Surrogate-model predictions

Q: What does estimated r²SCAN+rVV10 give for P6/mmm HfB2(11-20) on P42/nmc HfO2(001) (remark: this method failed a lab check: work of separation)?
A: The separation work is 2.31 J m⁻².

Q: What does estimated r²SCAN+rVV10 give for the Fe₃Al₂Si₄(010) (Cmcm)/PtGe₂(110) (Pnnm) interface?
A: The separation work is 2.46 J m⁻².

Q: What does estimated r²SCAN+rVV10 give for the ZrH₂(101) (I4/mmm)/La₂Pd₂O₅(100) (P4₂/m) interface (remark: this method failed a lab check: work of separation)?
A: The separation work is 1.39 J m⁻².

Task: estimate the estimated r²SCAN+rVV10 result for the Ti₃AlC₂(0001) (P6₃/mmc)/PtIn₂(111) (Fm3̄m) interface.
Answer: separation work 2.87 J m⁻²

Q: What does estimated r²SCAN+rVV10 give for the ThN(100) (Fm3̄m)/HfMo₂(100) (Fd3̄m) interface?
A: The separation work is 3.65 J m⁻².

Task: estimate the estimated r²SCAN+rVV10 result for Mo(110) on CaMoO4(112) (scheelite structure) (remark: this method failed a lab check: a work of adhesion's change between two substrates).
Answer: ideal work of separation (W_sep) 1.38 J m⁻²

Q: What does estimated r²SCAN+rVV10 give for Fd-3m ZnFe2O4(100) on Fm-3m PbS(100)?
A: The separation work is 1.26 J m⁻².

Task: estimate the estimated r²SCAN+rVV10 result for Fm-3m Rb2Se(110) on F-43m CdS(100).
Answer: separation work 0.69 J m⁻²

Q: What does estimated r²SCAN+rVV10 give for Re(0001) on CoSi(110) (FeSi structure) (remark: this method has passed no lab check, and failed one on pairs that react)?
A: The ideal work of separation (W_sep) is 4.09 J m⁻².

Q: What does estimated r²SCAN+rVV10 give for Au(001) on PtCoO2(11−20) (delafossite structure) (remark: this method has passed no lab check, and failed one on pairs that react)?
A: The ideal work of separation (W_sep) is 1.88 J m⁻².

Task: estimate the estimated r²SCAN+rVV10 result for the CuAu₃(100) (Pm3̄m)/BaNbO₃(100) (Pm3̄m) interface.
Answer: separation work 1.76 J m⁻²

Task: estimate the estimated r²SCAN+rVV10 result for the BN(0001) (P6₃/mmc)/PdS(001) (P4₂/m) interface.
Answer: separation work 0.42 J m⁻²

Q: What does estimated r²SCAN+rVV10 give for I41md NbP(001) on I4/mmm Sr4P2O(110) (remark: this method failed a lab check: work of separation)?
A: The separation work is 1.23 J m⁻².

Q: What does estimated r²SCAN+rVV10 give for the WSi₂(001) (I4/mmm)/ZrTe₃(001) (P2₁/m) interface?
A: The separation work is 0.94 J m⁻².

Task: estimate the estimated r²SCAN+rVV10 result for rock salt-structured CaO(001) covered by Ca(111) (remark: this method failed a lab check: a work of adhesion's change between two substrates).
Answer: ideal work of separation (W_sep) 0.58 J m⁻²

Task: estimate the estimated r²SCAN+rVV10 result for the RbAu(110) (Pm3̄m)/Sr₃GeO(100) (Pnma) interface.
Answer: separation work 0.73 J m⁻²

Task: estimate the estimated r²SCAN+rVV10 result for the FeB(001) (Pnma)/As₂Te₃(100) (C2/m) interface (remark: this method failed a lab check: work of separation).
Answer: separation work 1.01 J m⁻²

Q: What does estimated r²SCAN+rVV10 give for the AgTaF₆(001) (P4₂/mcm)/CaO(100) (Fm3̄m) interface?
A: The separation work is 0.97 J m⁻².

Q: What does estimated r²SCAN+rVV10 give for the HgF₂(110) (Fm3̄m)/K₂PtCl₆(110) (Fm3̄m) interface?
A: The separation work is 0.23 J m⁻².

Q: What does estimated r²SCAN+rVV10 give for the TiAl₃(112) (I4/mmm)/Pd(100) (Fm3̄m) interface?
A: The separation work is 4.6 J m⁻².

Task: estimate the estimated r²SCAN+rVV10 result for the Fe(100) (Im3̄m)/TbAs(100) (Fm3̄m) interface.
Answer: separation work 2.83 J m⁻²

Task: estimate the estimated r²SCAN+rVV10 result for the Mo₂C(101) (Pbcn)/V₂O₅(001) (P2₁/m) interface (remark: this method failed a lab check: work of separation).
Answer: separation work 3.17 J m⁻²

Task: estimate the estimated r²SCAN+rVV10 result for the Fe(110) (Im3̄m)/V₂C(010) (Pbcn) interface.
Answer: separation work 4.67 J m⁻²

Task: estimate the estimated r²SCAN+rVV10 result for P4/mmm CoPt(001) on P42/mnm IrO2(101).
Answer: separation work 3.69 J m⁻²